Surrogate-model predictions for known or invented materials

compound & symmetry & theory & remark & result \\
\hline
trigonal Ni1 Ra1 Se6 U1 & P312 & ML-r2SCAN & - & electron effective mass m* 6.0 mₑ \\
Ni6BSe & P4/mmm & ML-r2SCAN & - & ΔE$_{f}$ -0.09 eV per atom \\
monoclinic Mo8 V3 & C2/m & ML-r2SCAN & - & modulus of rigidity 109 GPa \\
tetragonal P4 Si1(231) & I4/m & ML-r2SCAN & - & specific surface energy 0.36 J m⁻² \\
Ge$_{0.375}$Si$_{0.625}$/Ga$_{0.9375}$Al$_{0.0625}$As heterojunction, coherently strained to (001)-oriented Si$_{0.5}$Ge$_{0.5}$ & - & ML-HSE06 + SOC & this method failed a lab check & valence-band offset (first layer minus the second layer) -0.01 eV \\
orthorhombic Ca1 O5 Sc2 Sr1 & P2$_{1}$2$_{1}$2$_{1}$ & ML-r2SCAN & without LO-TO splitting & highest optical phonon frequency at Γ 697 1/cm \\
Cu(001) on LaGaO3(010) (orthorhombic perovskite structure) & - & ML-r2SCAN+rVV10 & this method failed a lab check & work of separation (WoS) 2.05 J m⁻² \\
monoclinic Au4 Ca12 Ni9 Pd3(10$\bar{1}$) & Pm & ML-r2SCAN+rVV10 & - & specific surface energy 0.98 J m⁻² \\